Learned estimates of DFT results.

[ML-r2SCAN] Sc₃Ir/Al₂O₃ interface (remark: a learned potential made the glass; this method failed a lab check): effective work function (EWF) = 3.42 eV
[ML-HSE06] Ge1 S4 Se1 Te4 Y4 (#148): predicted E_gap = 1.21 eV
[ML-r2SCAN] Ca3InSn3 (C2/m): enthalpy of formation = -0.63 eV/atom
[ML-PBEsol] YTaMn3Si5 (P-6m2), (20-21) surface: work function φ = 4.17 eV